# A fitted model's guesses for materials that may not exist (not calculations)

ML-DFT-HSE06 predicts that the (010) surface of Er(TeO3)Cl (Pnma) (from the bulk band edges) (remark: 4f levels left out) has an ionization potential of 8.18 eV.
ML-DFT-HSE06 gives the (100) surface of YAgSe2 (P-421m) (from the bulk band edges) an ionization potential of 6.21 eV.